1. ScB2 on AlN(10-10): ML-r²SCAN with HSE06 band edges (remark: this method failed a lab check) Schottky barrier height for electrons 2.6 eV